Every entry in this file is a machine-learned estimate of what the listed functional would return, not a calculated or measured result. Some random noise has been added.

Property: binding energy (separated minus paired, all defects neutral); system: the nearest-neighbour configuration of an extra O atom between lattice sites and an extra Hf atom between lattice sites in InGaZnO4; estimated HSE06 value: 4.1 eV.
System: the Ga(010)/CrB-type TaB(111) stack with F impurities at 8.6e14 cm⁻² between the layers (remark: not checked against measurements); functional: estimated r2SCAN; relaxed separation work: about 1.0 J/m2.
With exchange and correlation described by estimated r2SCAN, the interface segregation energy (lowest-energy interface site minus semiconductor bulk site) for the Sc interstitial located at the Si(111)/Fe3Si (D03) boundary (remark: an idealized interface) is about -2.75 eV.
Here the bulk-to-interface transfer energy (dopant energy at the best interface site minus that in the semiconductor) for a substitutional In atom at the interface of Yb on Si(001) (remark: an idealized interface) is given by estimated r2SCAN as -1.82 eV.
Within estimated r2SCAN, the interface segregation energy (lowest-energy interface site minus semiconductor bulk site) for Be occupying one Si site at the Ni3Ge (Cu3Au type)/Si(110) interface (remark: an idealized interface) comes to -1.8 eV.
[estimated r2SCAN] The segregation energy (best interface site versus semiconductor bulk, negative values favour pile-up) for Be on a host lattice site at the interface that Si(110) forms with PdSi (MnP type) (remark: an idealized interface) is -1.4 eV.
Entry for Mo occupying one Si site and N occupying one C site on neighbouring sites in SiC (P63mc): estimated HSE06 pair binding energy (neutral charge states, negative if unbound) = 3.0 eV.
Evaluating the binding energy (cost of moving the two defects far apart, all species neutral) for the 1NN complex of an extra Ti atom between lattice sites with one Br atom in place of a host O atom in In2O3 (Ia-3) with estimated HSE06 gives -0.7 eV.
System: the WSi2/SiGe(110) interface with the Pd interstitial (remark: an idealized interface); functional: estimated r2SCAN; bulk-to-interface segregation energy: -1.31 eV.
What does estimated r2SCAN give for the segregation energy (negative when the best interface site is more stable than a site inside the semiconductor) of a single Al interstitial located at the Si(111)/ScPd3 (relaxed from COD 1523568) boundary (remark: an idealized interface)? about -3.8 eV.
For TiAl(101) bonded to IrO2(100) (rutile structure) with Mg at a coverage of 0.90 ML in between (remark: not checked against measurements), the film-substrate work of separation (including relaxation, with the impurity remaining on the surface where it is more stable) at the estimated r2SCAN level of theory is 2.72 J/m2.
Estimated r2SCAN predicts the segregation energy (dopant energy at the best interface site minus that inside the semiconductor) for C at a site normally held by Si at the amorphous Al0.6Hf0.4O1.7/SiGe(001) interface (remark: an idealized interface; a learned potential made the glass) to be -0.8 eV.
